RbFeO2 (space group P41212), Fe and Rb on each other's sites, charge: 0; ML-r2SCAN+U; formation energy of a close antisite pair: 4.47 eV
BeSr2Ge2O7 (space group P-421m), Ge and Be on each other's sites, charge: 0; ML-DFT-r2SCAN; formation energy of a close antisite pair: 1.57 eV